Machine-learning estimates, not calculations

Compound & Theory & Remark & W_sep [J/m²] \\
\hline
Ti3AlC(110)/FeAl6(001) stack & estimated r²SCAN+rVV10 & - & 3.91 \\
Pd2Si(10-10)/Nb3Pt(111) stack & estimated r²SCAN+rVV10 & - & 4.33 \\
I4/mmm In(110) on I-42d CdSiAs2(110) & estimated r²SCAN+rVV10 & this method failed a lab check: work of separation & 0.92 \\
Na(110)/AlGaN2(100) [wurtzite (11-20)] stack & estimated r²SCAN+rVV10 & this method failed a lab check: work of separation & 0.94 \\
VIr3(111)/PtIn2(111) stack & estimated r²SCAN+rVV10 & - & 2.65 \\
fcc Co(111)/CuAlS2(101) stack & estimated r²SCAN+rVV10 & this method failed a lab check: work of separation & 1.61 \\
Sc2C(0001)/YNi2(111) stack & estimated r²SCAN+rVV10 & - & 2.54 \\
SrF2(111)/CaSO4(100) stack & estimated r²SCAN+rVV10 & - & 0.47 \\
FeAl6(001)/HfB2(10-11) stack & estimated r²SCAN+rVV10 & - & 2.88 \\
TaN(11-20) (P-62m)/InN(11-20) stack & estimated r²SCAN+rVV10 & this method failed a lab check: work of separation & 1.01 \\
V3Ge(111)/InSe(0001) (P6_3/mmc) stack & estimated r²SCAN+rVV10 & this method failed a lab check: work of separation & 2.05 \\
LaSb(100)/Ta4N5(001) stack & estimated r²SCAN+rVV10 & - & 1.69 \\